Estimates, from a fitted model

ML-estimated polycrystalline Poisson's ratio of Cr3N2 is 0.19 at RT.
Lab notebook, p. 12: Au2 O9 Pr4, ML-estimated Poisson's ratio σ = 0.31